a NbSi<sub>2</sub>/AlGaN<sub>2</sub> (000-1) Schottky junction was studied in ML-r²SCAN, where its interface energy equals 1.7 J/m².

Within ML-r2SCAN with hybrid band edges, amorphous Al0.9Nd0.1O1.5 on GaN (remark: a learned potential made the glass; this method failed a lab check; 4f levels left out) is found to have an electron barrier of 2.5 eV.

Ba<sub>3</sub>La<sub>4</sub>O<sub>9</sub> (P31m, No. 157) was studied in ML-HSE, where its electronic permittivity equals 3.8.

The (100) surface of Rb2CuVSe4 (P2/c) was studied in ML-r2SCAN+rVV10, where its ionization energy equals 4.1 eV.

an ErSi/H-terminated diamond (111) Schottky junction was studied in ML-r²SCAN, where its interface energy equals 0.3 J/m².

AgTi<sub>2</sub>NbTe<sub>6</sub> (C2/m, No. 12) was studied in ML-r²SCAN, where its predicted band gap equals 0.0 eV.

Cu2MnWTe5 (P-421m) was studied in ML-HSE, where its predicted band gap equals 1.0 eV.

Within ML-r²SCAN, CsAs2Cl7 (Pnma) is found to have an electronic permittivity by r2SCAN of 3.3.